Estimated by a model fitted to DFT

orthorhombic Si2CN4 (100) with a bcc Ta (100) overlayer
functional: ML-predicted r²SCAN+rVV10
remark: this method failed a lab check: work of separation
work of separation: 2.74 J/m²

rhombohedral Bi4Te3 (10-14) with a rhombohedral RbLaSe2 (0001) overlayer
functional: ML-predicted r²SCAN+rVV10
work of separation: 0.28 J/m²

cubic Co2MnGa (100) with a cubic LaTe (100) overlayer
functional: ML-predicted r²SCAN+rVV10
work of separation: 2.09 J/m²

hcp Tl (10-11) with a fluorite-type NiSi2 (111) overlayer
functional: ML-predicted r²SCAN+rVV10
work of separation: 1.2 J/m²

monoclinic As2Te3 (100) with an orthorhombic Sc2Se3 (001) overlayer
functional: ML-predicted r²SCAN+rVV10
work of separation: 0.26 J/m²

hexagonal Tc (10-11) with a cubic Sc3InN (110) overlayer
functional: ML-predicted r²SCAN+rVV10
work of separation: 3.14 J/m²

Fm-3m NbC(100) on P6/mmm LaGa2(10-12)
functional: ML-predicted r²SCAN+rVV10
work of separation: 1.69 J/m²

orthorhombic CaSc2O4 (100) with a hexagonal Mg (10-10) overlayer
functional: ML-predicted r²SCAN+rVV10
remark: this method failed a lab check: work of separation
work of separation: 0.87 J/m²